Estimates, from a fitted model

Columns: ML-estimated Debye temperature [K]; ML-estimated linear thermal expansion coefficient [10⁻⁶/K]; ML-estimated atomic volume Ω [Å³/atom]; ML-estimated bulk modulus [GPa]
Os3HoSi2: 340 7.4 15.57 230
Zr2Fe0.66Ni0.34: 240 11 18.89 100
ZrBr4: 130 29 33.3 11
Ni2As: 300 15 12.21 170
Se0.81Te0.19: 160 28 27.8 17
Co5Y3O12: 560 8 10.78 190
Ca2AuGe3: 280 16 22.3 61
GdNiSi3: 420 11 16.45 110
NiH4N3O5: 340 26 9.72 23
ZrNiAl-type PdSnLa: 240 14 23.8 80
In2ZrS5: 280 13 21.4 61
Sr0.8Ba0.2: 130 22 56.7 11
Mn7B3: 670 11 9.37 220
Ti0.6Zr2.4Ir: 210 9 19.72 130
Pt4P10Sb: 430 6.8 16.80 180
Pt2NdB2C: 360 8 13.12 210